Predictions of a model fitted to DFT.

Within ML-HSE06 + SOC, the GaAs/AlxGa1−xAs (x = 0.75) interface on a (001) InP substrate (remark: this method failed a lab check) is found to have a valence-band edge of GaAs above that of Al0.75Ga0.25As of 0.4 eV.

the InxAl1−xAs (x = 0.0625)/MgSe1−xTex (x = 0.25) interface on a (001) In0.25Al0.75As substrate was studied in ML-HSE06 + SOC (remark: this method failed a lab check), where its valence-band edge of In0.0625Al0.9375As above that of MgSe0.75Te0.25 equals 0.7 eV.

Within ML-HSE06 + SOC, the Si/Si1−xGex (x = 0.53125) interface on a (001) Si0.25Ge0.75 substrate (remark: this method failed a lab check) is found to have a valence-band edge of Si above that of Si0.46875Ge0.53125 of -0.3 eV.

Within ML-HSE06 + SOC, the In0.125Al0.6875Ga0.1875As0.875P0.125/AlAs interface on a (001) GaAs substrate (remark: this method failed a lab check) is found to have a valence-band edge of In0.125Al0.6875Ga0.1875As0.875P0.125 above that of AlAs of 0.2 eV.

Within ML-HSE06 + SOC, the In0.4375Al0.125Ga0.4375As/AlAs1−xPx (x = 0.375) interface on a (001) In0.125Al0.875P substrate (remark: this method failed a lab check) is found to have a valence-band edge of In0.4375Al0.125Ga0.4375As above that of AlAs0.625P0.375 of 0.9 eV.

Within ML-HSE06 + SOC, the CdS1−xSex (x = 0.625)/InAs interface on a (001) GaSb substrate (remark: this method failed a lab check) is found to have a valence-band edge of CdS0.375Se0.625 above that of InAs of -0.9 eV.

the HgxCd1−xS (x = 0.5)/In0.5625Al0.25Ga0.1875As interface on a (110) MgS substrate was studied in ML-HSE06 + SOC (remark: this method failed a lab check), where its valence-band edge of Hg0.5Cd0.5S above that of In0.5625Al0.25Ga0.1875As equals -0.9 eV.

the InxGa1−xAs (x = 0.125)/InxGa1−xP (x = 0.75) interface on a (001) GaAs substrate was studied in ML-HSE06 + SOC (remark: this method failed a lab check), where its valence-band edge of In0.125Ga0.875As above that of In0.75Ga0.25P equals 0.4 eV.